According to ML-r²SCAN with HSE06 band edges, Er on Ga's site in PdGa4O8 in C2/m (remark: further charges may be stable; 4f levels left out) has an E(+/0) - E_VBM of 0.7 eV.
According to ML-r2SCAN, a (101)-oriented Li15CuGa8B8O32 surface in C2 has a specific surface energy of 0.9 J m⁻².
According to ML-r2SCAN, LiY7Fe6C14 in Amm2 has a predicted band-gap energy of 0.0 eV.
At the ML-r²SCAN+rVV10 with HSE06 band edges level, the ZrC(100)/1L-MoSSe (S side down) junction (remark: this method failed a lab check) shows an n-type Schottky barrier of 0.1 eV.
At the ML-r²SCAN+rVV10 level, P28Se5 in Pc shows a G-modulus of 17 GPa.
At the ML-r²SCAN and r²SCAN+rVV10 level, K3BS3 in P21/c shows a static relative permittivity of 7.
According to ML-r²SCAN+rVV10 with HSE06 band edges, C2/m NbSb2(001) on P-4m2 Si3Ge(112) [diamond structure (110)] (remark: this method failed a lab check) has an n-type Schottky barrier of 0.5 eV.
According to ML-r2SCAN, a (10-1)-oriented K12Sr3BeO16 surface in P2/c has a VBM depth below vacuum of 2.4 eV.